Values estimated by a neural network for materials that may not exist:

Calculations on the (0001) surface of Ba4Zr3GeRh2Se5 [R-3] with an ML model of the study of adsorption in HSE06 (starting from r2SCAN+rVV10's structures) yield a HSE06 ΔE_ads(O) of -0.8 eV.